ML estimates for known or invented materials (not first-principles results):

CaMg₃Bi₃ [R3c], (112̄0) surface; ML-r2SCAN; work function 4.19 eV